Estimates for ideal, clean interfaces

| formula | method | remark | work of separation [J m-2] |
|---|---|---|---|
| cubic barium fluoride (111)/hexagonal CaAgAs(0001) | ML-r2SCAN+rVV10 | - | 0.57 |
| tetragonal Si3Ge(210) [diamond structure (310)]/tetragonal PZT 50/50 (100) [perovskite (110)] | ML-r2SCAN+rVV10 | - | 2.15 |
| η′-Cu6Sn5(100)/hexagonal potassium antimonide (10-11) | ML-r2SCAN+rVV10 | this method failed a lab check: work of separation | 0.91 |
| Pm-3m PrCd(100) on Ia-3 AgSbF6(110) | ML-r2SCAN+rVV10 | this method failed a lab check: work of separation | 4.95 |
| Fm-3m Al(110) on P-6m2 ZrTe(10-10) | ML-r2SCAN+rVV10 | - | 0.73 |
| orthorhombic Nb3B4(001)/hexagonal aluminum nitride (11-20) | ML-r2SCAN+rVV10 | this method failed a lab check: work of separation | 2.55 |
| R-3m RbLuO2(0001) on P42/mnm GeO2(100) | ML-r2SCAN+rVV10 | - | 0.56 |
| monoclinic CuAl(11-2)/orthorhombic Cu2SnTe3(010) | ML-r2SCAN+rVV10 | - | 1.38 |
| Pnma SrNbO3(010) on I4/mmm Pt2Si(100) | ML-r2SCAN+rVV10 | - | 2.4 |
| tetragonal lanthanum oxychloride (001)/cubic potassium magnesium fluoride (100) | ML-r2SCAN+rVV10 | - | 0.42 |
| cubic lead telluride (100)/orthorhombic KAs(001) | ML-r2SCAN+rVV10 | - | 0.45 |
| Cmc21 MoP2(111) on Pm-3m YZn(110) | ML-r2SCAN+rVV10 | - | 2.94 |
| AgMg(110)/BaO-ended barium titanate (001) (cubic perovskite structure) | ML-r2SCAN+rVV10 | this method failed a lab check: a work of adhesion's change between two substrates | 0.57 |
| cubic lanthanum monoselenide (100)/cubic zirconium nitride (100) | ML-r2SCAN+rVV10 | - | 0.96 |
| cubic lanthanum dihydride (111)/cubic silicon(111) | ML-r2SCAN+rVV10 | this method failed a lab check: work of separation | 2.84 |
| La(111) on KBr(110) (rock salt structure) | ML-r2SCAN+rVV10 | this method failed a lab check: a work of adhesion's change between two substrates | 0.54 |
| tetragonal titanium aluminide (001)/cubic cadmium fluoride (111) | ML-r2SCAN+rVV10 | this method failed a lab check: work of separation | 2.3 |
| cubic tantalum nitride (100)/cubic gallium arsenide (110) | ML-r2SCAN+rVV10 | this method failed a lab check: work of separation | 1.21 |
| MoSi2-type OsAl2(001)/orthorhombic SrSi6N8(100) | ML-r2SCAN+rVV10 | - | 2.45 |
| fcc silver(111)/trigonal erbium oxyselenide (01-11) | ML-r2SCAN+rVV10 | this method failed a lab check: work of separation | 0.84 |
| I4/mmm In(110) on I-4 ZnIn2Te4(001) | ML-r2SCAN+rVV10 | this method failed a lab check: work of separation | 0.89 |
| I4/mcm Ni2B(211) on P63/mmc Ti3Al(10-10) | ML-r2SCAN+rVV10 | - | 4.78 |
| P4/mmm MnIr(101) on Fm-3m Rh(111) | ML-r2SCAN+rVV10 | - | 5.17 |
| cubic MgPd(100)/cubic calcium(100) | ML-r2SCAN+rVV10 | - | 2.51 |